ML-HSE gives Ba2LaMn3O7 (Pmmm) an estimated E_g of 0.00 eV.